Machine-learning estimates, not calculations

estimated r²SCAN+rVV10 run on Cmcm CrB(111) covered by P4/mmm MnPt(001) finished: work of separation W_sep = 4 J m-2
estimated r²SCAN+rVV10 run on Pnma NiSi(001) covered by R-3m Pt3Te4(0001) finished: work of separation W_sep = 1.1 J m-2